Estimated by a model fitted to DFT

With ML-predicted HSE06, we obtain for the interstitial Ag atom in the +1 charge state in ZrO2 (space group P42/nmc) (tetragonal) a rate-limiting migration barrier of 1.68 eV.
Calculations on Ge_int [-2] in Al2O3 (θ-phase) with ML-predicted r2SCAN yield an energy barrier for diffusion (excluding formation) of 0.54 eV.